Machine-learning estimates, not calculations

Within ML-r2SCAN+rVV10, cubic Xe(100) covered by trigonal BaMg2As2(10-11) is found to have a work of separation of 0.16 J/m².

a film of Sb(0001) on RuO2(100) (rutile type) was studied in ML-r2SCAN+rVV10 (remark: this method has passed no lab check, and failed one on pairs that react), where its work of separation equals 0.7 J/m².